Neural-network predictions (not calculations).

Na4Ca3P4 (Immm, #71)
functional: ML-DD-RSH-CAM
estimated band-gap energy: 1.18 eV

Dy4Bi2S9 (Pnma, #62)
functional: ML-HSE06 hybrid DFT
remark: 4f levels left out
estimated band-gap energy: 1.97 eV

Sc2RuC2 (P4/mbm, #127)
functional: ML-HSE06 hybrid DFT
estimated band-gap energy: 0.00 eV

RbLiAg3Bi2S10 (Cmcm, #63)
functional: ML-HSE06 hybrid DFT
estimated band-gap energy: 0.00 eV

C14H16O2Pd (P-1, #2)
functional: ML-HSE06 hybrid DFT
estimated band-gap energy: 3.65 eV

Cu2RuSe2S (C2/m, #12)
functional: ML-HSE06 hybrid DFT
estimated band-gap energy: 0.07 eV

C16H14BaO8 (C2/c, #15)
functional: ML-HSE06 hybrid DFT
estimated band-gap energy: 4.35 eV

Li2GaBSe4 (P-1, #2)
functional: ML-GW (G0W0 from HSE06)
estimated band-gap energy: 4.06 eV